| Formula | Symmetry | System | Functional | Remark | Ionization potential [eV] |
|---|---|---|---|---|---|
| C14H10N8S2 | P-1, #2 | (111) face, from the bulk band edges | ML-HSE06 | - | 6.34 |
| Sr3NF3 | Pm-3m, #221 | (110) face, from the bulk band edges | ML-HSE06 | - | 2.21 |
| Sr2PbSnO6 | P21/c | (10-1) surface, from the bulk band edges | ML-r2SCAN | - | 6.52 |
| Hg2Ni3TeO8 | C2/m | (010) surface, from the bulk band edges | ML-r2SCAN | - | 5.67 |
| Li2CaSnO4 | Pmn21, #31 | (230) face, from the bulk band edges | ML-HSE06 | - | 6.50 |
| FeHfO3 | R-3, #148 | (0001) face, from the bulk band edges | ML-r2SCAN+U | - | 4.70 |
| SrCaVF6 | P-31c, #163 | (2-1-12) face, from the bulk band edges | ML-HSE06 | - | 4.34 |
| PoMo2Cl4 | P-1, #2 | (100) face, from the bulk band edges | ML-HSE06 | - | 6.23 |
| Ba2YGaO5 | P21/c | (011) surface, from the bulk band edges | ML-r2SCAN | - | 4.42 |
| AgSc(SeO4)2 | C2/m, #12 | (10-1) face, from the bulk band edges | ML-r2SCAN | - | 7.20 |
| La2O3 | P-1, #2 | (001) face, from the bulk band edges | ML-HSE06 | - | 5.73 |
| Sr2MgGe2O7 | P-421m | (100) surface, from the bulk band edges | ML-r2SCAN | - | 7.51 |
| K3La2ScSe6 | C2/m | (201) surface, from the bulk band edges | ML-r2SCAN+rVV10 | - | 4.76 |
| MgGaSbTe | R3m | (10-11) surface, from the bulk band edges | ML-HSE06 | - | 5.08 |
| SrSnS2 | P-1, #2 | (110) face, from the bulk band edges | ML-r2SCAN+rVV10 | - | 4.22 |
| C11H8N2S | P21 | (001) surface, from the bulk band edges | ML-HSE06 | - | 5.78 |
| Sr3Al2O6 | C2/m, #12 | (20-1) face, from the bulk band edges | ML-r2SCAN | - | 4.73 |
| ordered LaOBr0.25Cl0.75 | P4mm, #99 | (001) face, from the bulk band edges | ML-r2SCAN | - | 7.39 |
| LaWO4 | P21/c | (110) surface, from the bulk band edges | ML-HSE06 | - | 4.44 |
| Li8Sb2Te | Immm, #71 | (010) face, from the bulk band edges | ML-r2SCAN+rVV10 | - | 3.64 |
| Li6SrPb2O6 | R-3, #148 | (11-23) face, from the bulk band edges | ML-r2SCAN | - | 4.15 |
| BaSrY2S5 | Pnnm, #58 | (101) face, from the bulk band edges | ML-r2SCAN | - | 5.39 |
| Sc3HgAlSe7 | P21/m, #11 | (100) face, from the bulk band edges | ML-r2SCAN | - | 5.81 |
| AuBC4N4 | P-43m, #215 | (110) face, from the bulk band edges | ML-r2SCAN | - | 8.45 |
| Ca3Mg5S8 | R-3m, #166 | (0001) face, from the bulk band edges | ML-r2SCAN+rVV10 | - | 5.64 |
| Al(IO3)3 | P63, #173 | (11-20) face, from the bulk band edges | ML-r2SCAN | - | 8.24 |
| Ba3HfS5 | I4/mcm, #140 | (112) face, from the bulk band edges | ML-HSE06 | - | 3.77 |
| GaSnAsO6 | P-31c, #163 | (2-1-12) face, from the bulk band edges | ML-HSE06 | - | 9.25 |
| BiPbS2 | Pnma | (100) surface, from the bulk band edges | ML-r2SCAN+rVV10 | - | 4.99 |
| C7H6GeKO3S2 | P212121, #19 | (010) face, from the bulk band edges | ML-HSE06 | - | 5.74 |
| K2Nd4Os6O21 | F222, #22 | (110) face, from the bulk band edges | ML-HSE06 | 4f levels left out | 5.24 |
| CuBe2GaS4 | I-4, #82 | (110) face, from the bulk band edges | ML-HSE06 | - | 6.34 |